According to ML-DFT-r2SCAN, the (221) surface of ScMg3Co4 in Pmma has a surface energy of 1.39 J/m².

At the ML-DFT-r2SCAN level, the a-HfO2–largely disordered PbTa interface, with 4.5 O/nm² at the interface (remark: a learned potential made the glass) shows a unrelaxed work of separation of 2.20 J/m².

At the ML-DFT-r2SCAN level, Zr2Ta3Sn2Bi3Sb6Rh8 in No. 160 shows a hole mass of 0.75 m_e.

At the ML-DFT-r2SCAN level, the a-HfO2–Cu3Nb interface (remark: a learned potential made the glass) shows a unrelaxed work of separation of 1.47 J/m².

At the ML-DFT-r2SCAN level, NaErSe2 in No. 82 shows a mean lattice thermal conductivity with one isotope of each element at 300 K by the Boltzmann equation in r2SCAN of 2.47 W/(m K).

According to ML-DFT-HSE06, Gd3V2N6 in No. 139 has a predicted band gap of 0.00 eV.

According to ML-DFT-HSE06, O vacancy in FeHf2O6(IO3) in I4mm (remark: further charges may be stable) has a transition level above valence band (0/-1) of 2.51 eV.

At the ML-r2SCAN+rVV10 level, CdZn3Be4Se8 in Pm shows a mean lattice thermal conductivity with one isotope of each element at 300 K by the Boltzmann equation in r2SCAN of 9.4 W/(m K).